| Compound | Space group | Theory | Phonon band center [cm-1] |
|---|---|---|---|
| BiSb4Rh3O16 | C2/c | ML-r²SCAN | 385 |
| Na₂CdSiS₄ | No. 31 | ML-r²SCAN | 221 |
| Zr3CrIn3Se2S6 | P63/mmc | ML-r2SCAN+rVV10 | 173 |
| Sr₅Ho₈Mn₄O₂₁ | No. 87 | ML-r2SCAN+U | 279 |
| SrMg₂Ti₂O₇ | No. 44 | ML-r²SCAN | 368 |
| CuZrO3 | P21/m | ML-r2SCAN+rVV10 | 352 |
| Zn₃SSe₂ | No. 9 | ML-r2SCAN+rVV10 | 175 |
| BeCdSn₂As₄ | No. 82 | ML-r2SCAN+rVV10 | 188 |
| Mn(PO₃)₂ | No. 205 | ML-r2SCAN+U | 519 |
| Mg₂Al₂O₅ | No. 99 | ML-r²SCAN | 450 |
| TmNiPd2O6 | I4mm | ML-r2SCAN+U | 354 |
| Sr₃Te₂O₉ | No. 167 | ML-r²SCAN | 339 |
| Er₂In₃S₇ | No. 36 | ML-r2SCAN+rVV10 | 170 |
| GeSeS | No. 14 | ML-r2SCAN+rVV10 | 195 |
| CaNbF₇ | No. 11 | ML-r²SCAN | 300 |
| Pr₇Sm₈TmTe₂₁S₃ | No. 2 | ML-r2SCAN+rVV10 | 108 |
| TiTeCl₃F₅ | No. 8 | ML-r²SCAN | 240 |
| Hf₂Zn₂IrPt | No. 81 | ML-r²SCAN | 131 |
| RuZrS6 | Pm | ML-r2SCAN+rVV10 | 251 |
| AgAl₅Se₈ | No. 5 | ML-r2SCAN+rVV10 | 199 |
| Ga₂Si₇Te₆S₂ | No. 36 | ML-r2SCAN+rVV10 | 213 |
| Zn2SeO | P-4m2 | ML-r2SCAN+rVV10 | 222 |
| Ra₄As₇PO₂₄ | No. 193 | ML-r²SCAN | 410 |
| BaSrMg2Si2 | P-3m1 | ML-r²SCAN | 165 |